1. Ti2Ga(321) slab (space group I4/mcm): an ML model of the study of adsorption in HSE06 (starting from r2SCAN's structures) E_ads of OH (HSE06) -2.28 eV
2. Ag2NaSb3O9 (space group R3): ML-r2SCAN ε_∞ (r2SCAN) 4.43
3. TiSi/ZnO(0001): ML-r2SCAN with HSE06 band edges (remark: this method failed a lab check) electron Schottky barrier -0.80 eV
4. SiMgNiRu (space group F-43m): ML-r2SCAN estimated E_g 0.00 eV
5. La2PtCu3 (space group C2/m): ML-r2SCAN, quasi-harmonic to first order r²SCAN orientation-averaged coefficient of linear thermal expansion at 300 K 12.6 ppm/°C
6. Ti2Ta2Bi2Sb (space group P6_3/mmc): ML-r2SCAN estimated E_g 0.00 eV
7. monolayer BiOCl on ZrSiSe: ML-r2SCAN+rVV10 with HSE06 band edges (remark: this method failed a lab check) electron Schottky barrier 0.22 eV
8. In0.5625Ga0.4375As/Al0.625Ga0.375As0.125P0.875 on GaSb(001): ML-HSE06 + SOC (remark: this method failed a lab check) valence band offset (first layer relative to the second layer) 0.25 eV